Formula; Theory; Remark; Hole barrier from the first layer into the second [eV]
InxGa1−xAs (x = 0.9375)/ZnSe on InP(001); ML-HSE06+SOC; this method failed a lab check; 0.84